According to ML-r²SCAN+rVV10, Nb3Ga9MoRu4W3 [I4mm, No. 107] has a predicted energy band gap of 0.0 eV.

According to ML-DFT-HSE06, Mg6PbO8 [P4_332, No. 212] has a predicted energy band gap of 3.9 eV.

At the ML-r²SCAN+rVV10 level, the interface between cerium(111) and calcium fluoride (110) (remark: this method failed a lab check) shows a work of separation of 0.8 J/m2.

According to ML-r²SCAN with HSE06 band edges, RuGa on AlSb(001) (remark: this method failed a lab check) has an n-type SBH of 1.1 eV.

According to ML-DFT-r2SCAN, LaBi7As8O24 [F-43m, No. 216] has an elastic shear modulus of 23 GPa.

According to ML-DFT-r2SCAN, Sn4GePI [Fdd2, No. 43] (temp. 300 K) has a monoisotopic lattice thermal conductivity of 0.8 W m-1 K-1.

At the ML-DFT-r2SCAN level, the (001) surface of RbAuF4 [I4/mcm] (from the bulk band edges) shows an ionisation energy of 7.4 eV.

According to ML-r²SCAN+rVV10, the interface between molybdenum(110) and corundum-structured indium oxide (0001) (remark: this method failed a lab check) has a work of separation of 1.9 J/m2.

At the ML-DFT-r2SCAN level, V2GeC (10-10) [P6_3/mmc, No. 194] shows a F adsorption energy (r2SCAN) of -1.3 eV.

At the ML-DFT-r2SCAN level, Zn8VSi2 [C2/m, No. 12] shows a predicted energy band gap of 0.0 eV.

At the ML-r²SCAN+rVV10 level, the (1-10) surface of C11H10Br2AuIN2P2 [P-1] shows a γ_surf of 0.1 J/m2.

According to ML-r²SCAN+rVV10 with HSE06 band edges, the interface between cobalt aluminide (110) and baddeleyite-structured zirconia(−111) has an n-type SBH of 1.5 eV.

At the ML-DFT-r2SCAN level, TiZn6Al [Cmmm, No. 65] shows an elastic shear modulus of 49 GPa.

According to ML-DFT-r2SCAN, BiCa(O2)2 (001) [P2_1/c, No. 14] (from the bulk band edges) has an ionisation energy of 6.0 eV.

According to ML-DFT-r2SCAN, Gd11Y5O24 [C2, No. 5] (remark: without LO-TO splitting) has a highest phonon wavenumber at q = 0 (without LO–TO splitting) of 573 cm-1.

At the ML-DFT-HSE06 level, InGaSe3 [Cmc2_1, No. 36] shows a high-frequency dielectric constant of 7.2.

According to ML-DFT-r2SCAN, amorphous SiO2/HfO2 with an oxide layer of 75% Sc and 25% B (remark: a learned potential made the glass; this method failed a lab check; the HfO2 is largely crystalline) has a threshold voltage shift ΔVth of -0.13 V.

At the ML-r²SCAN+rVV10 level, the interface between lithium(110) and Re-terminated rhenium diboride (0001) (remark: this method failed a lab check) shows a work of separation of 2.3 J/m2.

According to ML-r²SCAN+U and HSE06, Ca2AsO3N [Pnma, No. 62] has a static dielectric constant ε0 of 11.

According to ML-r²SCAN+rVV10, CdGa4P4S [R3m, No. 160] (remark: without LO-TO splitting) has a highest phonon wavenumber at q = 0 (without LO–TO splitting) of 404 cm-1.

At the ML-r²SCAN+rVV10 level, the monoclinic zirconium tritelluride (001)/tetragonal InGaP2(100) [zincblende (110)] interface (remark: this method failed a lab check) shows a work of separation of 0.3 J/m2.

According to ML-DFT-r2SCAN, hafnium dissolved at low concentration in body-centered cubic ruthenium has a solution energy relative to the elemental solute of -1.2 eV.

According to ML-r²SCAN+U, crichtonite-type BaMn3Ti18O38 has a hole eff. mass of 21 m_e.

At the ML-r²SCAN+rVV10 with HSE06 band edges level, fcc aluminum(110) deposited on cubic carbon(111) (remark: this method failed a lab check) shows an n-type SBH of 4.1 eV.